## ordered Ga0.5Al1.5O3 [P-1], N_O
ML-HSE06 results
remark: further charges may be stable
acceptor level (−/0) above Ev: 2.99 eV

## CdInPSe [R3m], S on P's site
ML-r2SCAN+rVV10 with HSE06 band edges results
remark: further charges may be stable
acceptor level (−/0) above Ev: 1.74 eV

## BaYSi4N7 [P63mc], N_i
ML-HSE06 results
remark: further charges may be stable
acceptor level (−/0) above Ev: 2.28 eV

## F5Mo2N7 [P-1], Mo vacancy
ML-HSE06 results
remark: further charges may be stable
acceptor level (−/0) above Ev: 1.59 eV

## YBiThTe2 [R3m], V_Bi
ML-HSE06 results
remark: further charges may be stable
acceptor level (−/0) above Ev: 0.89 eV

## bixbyite dysprosium oxide, N_O
ML-HSE06 results
remark: further charges may be stable; 4f levels left out
acceptor level (−/0) above Ev: 2.39 eV

## Na2PbS2 [P1], Ca_Na
ML-r2SCAN+rVV10 with HSE06 band edges results
remark: further charges may be stable
acceptor level (−/0) above Ev: 2.10 eV

## TlCd(CO2)3 [R3], V_O
ML-HSE06 results
remark: further charges may be stable
acceptor level (−/0) above Ev: 3.78 eV

## NaSmSe2 [R-3m], iron at the samarium position
ML-r2SCAN+rVV10 with HSE06 band edges results
remark: further charges may be stable; 4f levels left out
acceptor level (−/0) above Ev: 1.30 eV

## ScSbSe3 [R3m], Mg on Sc's site
ML-DD-RSH-CAM results
remark: further charges may be stable
acceptor level (−/0) above Ev: 0.00 eV

## Cu2CdGeTe2S2 [C2], O_Te
ML-r2SCAN with HSE06 band edges results
remark: further charges may be stable
acceptor level (−/0) above Ev: 1.10 eV

## lithium thiogallate (LiGaS2) [I-42d], Ga_S
ML-HSE06 results
remark: further charges may be stable
acceptor level (−/0) above Ev: 2.89 eV

## V2Ge2O7 [C2/c], Co on V's site
ML-DD-RSH-CAM results
remark: further charges may be stable
acceptor level (−/0) above Ev: 2.78 eV

## In8As7P [F-43m], Ca on In's site
ML-DD-RSH-CAM results
remark: further charges may be stable
acceptor level (−/0) above Ev: 0.02 eV

## Ra3GaN3 [Pnma], V_Ra
ML-HSE06 results
remark: further charges may be stable
acceptor level (−/0) above Ev: 0.45 eV

## Ag2CdSnSe2S2 [Fmm2], Al_Sn
ML-HSE06 results
remark: further charges may be stable
acceptor level (−/0) above Ev: 0.04 eV